Compound, Functional, Remark, E_form [eV atom⁻¹]
a-Al0.6Mg0.3Si0.1O1.4, ML-r2SCAN, a learned potential made the glass, -3.03
a-Si0.47Ta0.42La0.11O2.16, ML-r2SCAN, a learned potential made the glass, -3.03
a-Se0.62Ge0.18S0.1Ga0.1, ML-r2SCAN+D3, a learned potential made the glass, -0.24
a-Ge0.56Ga0.21Se0.19Si0.04, ML-r2SCAN+D3, a learned potential made the glass, -0.21
a-Te0.69Si0.15Ga0.09S0.07, ML-r2SCAN+D3, a learned potential made the glass, -0.07
amorphous Ge13Si18Se69, ML-r2SCAN+D3, a learned potential made the glass, -0.28
amorphous Sr55Sb45 oxide, ML-r2SCAN, a learned potential made the glass, -2.48
"a-Se-S (30 at.% S, balance Se)", ML-r2SCAN+D3, a learned potential made the glass, 0.08